Compound & Space group & Theory & K0 [GPa] \\
\hline
Y3Cu4Si4 & Pmmn & ML-r²SCAN & 112 \\